compound	method	remark	electron barrier [eV]
amorphous MgZrO3 on Ga2AsSb	ML-r²SCAN with hybrid band edges	a learned potential made the glass; this method failed a lab check	2.38
4H-SiC/amorphous SiₓZr₁₋ₓO₂ (x = 0.7) interface	ML-r²SCAN with hybrid band edges	a learned potential made the glass; this method failed a lab check	2.04
amorphous Be0.8Zr0.2O1.2 on InGaAs2	ML-r²SCAN with hybrid band edges	a learned potential made the glass; this method failed a lab check	3.34
4H-SiC/amorphous Ti₀.₉Y₀.₁O₁.₉₅ interface	ML-r²SCAN with hybrid band edges	a learned potential made the glass; this method failed a lab check	-0.43
silicon/amorphous Sc₀.₈Ta₀.₂O₁.₀₃N₀.₄₄ interface	ML-r²SCAN with hybrid band edges	a learned potential made the glass; this method failed a lab check	0.93
amorphous Al0.8Ba0.2O1.4 on GaP	ML-r²SCAN with hybrid band edges	a learned potential made the glass; this method failed a lab check	1.73
amorphous Sn0.8Dy0.2O1.9 on InAlAs2	ML-r²SCAN with hybrid band edges	a learned potential made the glass; this method failed a lab check; 4f levels left out	-0.88
SiGe/amorphous Er₂Zr₂O₇ interface	ML-r²SCAN with hybrid band edges	a learned potential made the glass; this method failed a lab check; 4f levels left out	1.92
1L molybdenum disulfide/amorphous Hf₀.₇Sm₀.₃O₁.₈₅ interface	ML-r²SCAN with hybrid band edges	a learned potential made the glass; this method failed a lab check; 4f levels left out	2.87
1L tungsten disulfide/amorphous La₀.₉Hf₀.₁O₁.₁₃N₀.₂₈ interface	ML-r²SCAN with hybrid band edges	a learned potential made the glass; this method failed a lab check	2.61
4H-SiC/amorphous Sc₀.₇Si₀.₃O₁.₂N₀.₃ interface	ML-r²SCAN with hybrid band edges	a learned potential made the glass; this method failed a lab check	1.02
gallium nitride/amorphous La₀.₉Al₀.₁O₀.₉₁N₀.₃₉ interface	ML-r²SCAN with hybrid band edges	a learned potential made the glass; this method failed a lab check	0.73
4H-SiC/amorphous Dy₀.₈Al₀.₂O₁.₅ interface	ML-r²SCAN with hybrid band edges	a learned potential made the glass; this method failed a lab check; 4f levels left out	0.20
4H-SiC/amorphous Y₀.₆Mg₀.₄O₀.₇₉N₀.₃₄ interface	ML-r²SCAN with hybrid band edges	a learned potential made the glass; this method failed a lab check	-0.42
amorphous Ga0.8Al0.2O1.5 on monolayer WSe2	ML-r²SCAN with hybrid band edges	a learned potential made the glass; this method failed a lab check	-0.39
amorphous Zr0.8Ti0.2O1.71N0.19 on GaN	ML-r²SCAN with hybrid band edges	a learned potential made the glass; this method failed a lab check	0.84
4H-SiC/amorphous SiₓHf₁₋ₓO₂ (x = 0.9) interface	ML-r²SCAN with hybrid band edges	a learned potential made the glass; this method failed a lab check	2.79
gallium nitride/amorphous Al₀.₅Y₀.₅O₀.₃₃N₀.₇₈ interface	ML-r²SCAN with hybrid band edges	a learned potential made the glass; this method failed a lab check	0.82
gallium antimonide/amorphous GeO₁.₇₁N₀.₁₉ interface	ML-r²SCAN with hybrid band edges	a learned potential made the glass; this method failed a lab check	0.87
4H-SiC/amorphous Er₀.₆Ta₀.₄O₁.₉ interface	ML-r²SCAN with hybrid band edges	a learned potential made the glass; this method failed a lab check; 4f levels left out	0.31
amorphous Pr0.9Ta0.1O1.6 on 4H-SiC	ML-r²SCAN with hybrid band edges	a learned potential made the glass; this method failed a lab check; 4f levels left out	-0.01
gallium nitride/amorphous Ge₀.₆Sr₀.₄O₁.₆ interface	ML-r²SCAN with hybrid band edges	a learned potential made the glass; this method failed a lab check	1.31
indium phosphide/amorphous ZrₓHf₁₋ₓO₂ (x = 0.9) interface	ML-r²SCAN with hybrid band edges	a learned potential made the glass; this method failed a lab check	2.11
gallium arsenide/amorphous Al₀.₈Ti₀.₂O₁.₆ interface	ML-r²SCAN with hybrid band edges	a learned potential made the glass; this method failed a lab check	1.63